Co2 Hf3 Mn2 (102) surface (I4/mmm, No. 139) by ML-DFT (r2SCAN) -> surface energy per unit area 2.20 J/m²
Ca4 Nb2 O9 (P21/c, No. 14), neutral O monovacancy (V_O), O-rich by ML-DFT (r2SCAN) -> formation enthalpy 6.43 eV
As2 Ba2 Hg2 Mn1 O2 (I4/mmm, No. 139) by ML-DFT (r2SCAN) -> α_V/3 at 300 K 18.3 ppm/K
Pt3 Ti1 Zn2 (P4/mmm, No. 123) by ML-DFT (r2SCAN) -> ΔE_f -0.78 eV per atom
strontium stannate–LaY0.25Sc0.75O3 heterointerface on PbHf0.75Ti0.25O3(001) by an ML model of a dielectric-dependent hybrid + spin-orbit coupling (remark: this method failed a lab check) -> barrier height for electrons going from SrSnO3 to LaSc0.75Y0.25O3 2.75 eV
H2 Mn3 O4 (I213, No. 199) by ML-r²SCAN and HSE06 -> clamped-ion dielectric permittivity ε(∞) 3.80
Ba1 Ca4 N4 Sr1 (C2/c, No. 15) by ML-hybrid DFT (HSE06) -> clamped-ion dielectric permittivity ε(∞) 5.60
Cr5 Nb1 P3 (P21/m, No. 11), neutral Nb monovacancy (V_Nb), Nb-rich by ML-DFT (r2SCAN) -> formation enthalpy 2.03 eV